Machine-learning estimates, not calculations

crystal & theory & remark & work of separation per unit area [J m⁻²] \\
\hline
film of Hf (101̄1) on ThSe (100) & ML-predicted r²SCAN+rVV10 & - & 2.07 \\
film of Ni (100) on trigonal GeO₂ (101̄1) & ML-predicted r²SCAN+rVV10 & this method failed a lab check: work of separation & 2.05 \\
P63/m Ti3Se4(10-10) on P-3m1 Nd2O2Se(0001) & ML-predicted r²SCAN+rVV10 & this method failed a lab check: work of separation & 1.11 \\
film of Ta₅N₆ (0001) on SnS (100) & ML-predicted r²SCAN+rVV10 & this method failed a lab check: work of separation & 1.99 \\